ML estimates for materials that may not exist:

When AgCuFeCrO4 in R3m is calculated with ML-r²SCAN+U, the hole mass is 4.0 m_e.